Calculated results with some random noise added

approximate HSE06 predicts that a nearest-neighbor pair of a Ti_Si substitution and boron replacing a silicon atom in β-Si3N4 has a ε(0/-1) measured down from the conduction band edge of 5.58 eV.